Machine-learning estimates, not calculations

Crystal	Space group	System	Theory	Remark	Result
4H-SiC	-	Nb_C substitutional defect as a nearest neighbour of interstitial Mn	ML-predicted HSE06	shallow levels aren't counted	transition level above valence band (+1/0) 2.2 eV
theta-Al2O3	-	C on the Al sublattice immediately neighbouring substitutional C on the Al site	ML-estimated HSE06	-	association energy for C_Al(-2) + C_Al(-1) → C_Al–C_Al(-3) 2.3 eV
alpha-quartz SiO2	-	P on Si's site next to interstitial N	ML-predicted HSE06	shallow levels aren't counted	0/-2 level, VBM-referenced 6.94 eV
monoclinic HfO2	-	nearest-neighbor pair of tungsten at a hafnium site and carbon at an oxygen site	ML-predicted HSE06	-	fixed-charge binding energy for C_O(-2) + W_Hf(-1) → C_O–W_Hf(-3) -0.04 eV
SiGe, ordered as zinc blende (the real alloy is random)	-	nearest-neighbour configuration of one Ga atom in place of a host Ge atom and B substituting for Ge	ML-estimated HSE06	-	binding energy (attraction positive) for B_Ge(-1) + Ga_Ge(-1) → B_Ge–Ga_Ge(-2) -0.29 eV
β-Ga2O3	-	P on Ga's site next to interstitial C	ML-HSE06	shallow levels aren't counted	transition level above valence band (+4/+3) 1.89 eV
β-Si3N4	P63/m	single Zr atom replacing Si adjacent to the Ti_Si substitutional defect	estimated HSE06	-	energy lowering upon pairing, Ti_Si(-1) + Zr_Si(-2) → Ti_Si–Zr_Si(-3) -0.39 eV
zinc-blende GaP	-	substitutional Ca on the Ga sublattice next to Cd replacing a Ga atom	ML-predicted HSE06	shallow levels aren't counted	thermodynamic charge transition level (-1/-2) from the valence band 0.38 eV